1. CaCu4Pt8 (I4/mmm): ML-r2SCAN imaginary part of the interband dielectric function at 0.5 eV 111
2. SrCaDy2Se4 (Immm): ML-r2SCAN+rVV10 imaginary part of the interband dielectric function at 0.5 eV 4.2
3. ZrMn2P5 (I4/mmm): ML-r2SCAN imaginary part of the interband dielectric function at 0.5 eV 41
4. LiY3TiCr5Ga4 (P4/mmm): ML-r2SCAN imaginary part of the interband dielectric function at 0.5 eV 26
5. ZrCu6B (I-42m): ML-r2SCAN imaginary part of the interband dielectric function at 0.5 eV 60
6. Sr4Ga21Cu16Sb3 (P-6m2): ML-r2SCAN imaginary part of the interband dielectric function at 0.5 eV 120
7. MnGaZnSn (F-43m): ML-r2SCAN imaginary part of the interband dielectric function at 0.5 eV 73
8. NpZn2In3Co2Cu (P4bm): ML-r2SCAN imaginary part of the interband dielectric function at 0.5 eV 61
9. LuCu12NiGe12 (Cmcm): ML-r2SCAN imaginary part of the interband dielectric function at 0.5 eV 116
10. SrMgPd2As2 (P-3m1): ML-r2SCAN imaginary part of the interband dielectric function at 0.5 eV 32
11. SnCr2Si2 (Im-3): ML-r2SCAN imaginary part of the interband dielectric function at 0.5 eV 41
12. Y3Sn3Pd2Rh4 (C2/m): ML-r2SCAN imaginary part of the interband dielectric function at 0.5 eV 66